# A fitted model's guesses for materials that may not exist

With ML-rev-vdW-DF2, we obtain for Bi2In3Mg8 (No. 65) an energy of formation of -0.10 eV per atom.